Estimated by a model fitted to DFT

## Cmcm LaRh(010) on I4/m Nb5Te4(110)
ML-r2SCAN+rVV10 results
work of separation per unit area: 1.19 J/m^2

## tetragonal KGa3(112)/cubic HfPdSn(100) stack
ML-r2SCAN+rVV10 results
work of separation per unit area: 1.93 J/m^2